ML-r2SCAN+rVV10 gives amorphous Zr47Si43La10 oxide (remark: a learned potential made the glass) a density of 4.2 g/cm³.